Formula  Symmetry  Functional  me*[001] [m_0]
BaLa₂SbO₆  P1̄  ML-r²SCAN  1.95
potassium strontium cobalt oxide K₂SrCoO₄  I4̄2m  ML-r2SCAN+U  19.4